Surrogate-model predictions (not first-principles results).

At the ML-r²SCAN+rVV10 level, BiOCl monolayer in contact with Zn(0001) shows a work of separation without relaxation of 0.3 J/m².